Neural-network predictions (not simulated directly):

We ran ML-r2SCAN+rVV10 on glassy As<sub>6</sub>Si<sub>3</sub>S<sub>91</sub> (remark: a learned potential made the glass) and found that its mass density is 2.1 g cm⁻³.

When glassy 81.1SrO–13.7SiO<sub>2</sub>–5.3Lu<sub>2</sub>O<sub>3</sub> (mol%) is calculated with ML-r2SCAN+rVV10 (remark: a learned potential made the glass), the mass density is 4.8 g cm⁻³.